{"compound": "SrSnP₂S₈", "space_group": "P4₂/mbc, No. 135", "system": "at 300 K", "method": "ML-r²SCAN+rVV10", "lattice thermal conductivity κl in the absence of isotopic disorder [W/mK]": 1.25}
{"compound": "β-Ga₁.₂₅Al₀.₇₅O₃/β-Al₁.₂₅In₀.₅Ga₀.₂₅O₃ grown on β-Al₀.₅Ga₁.₅O₃(001)", "method": "an ML model of a dielectric-dependent hybrid+SOC", "remark": "this method failed a lab check", "CBO (β-Al₁.₂₅In₀.₅Ga₀.₂₅O₃ relative to β-Al₀.₇₅Ga₁.₂₅O₃) [eV]": -0.24}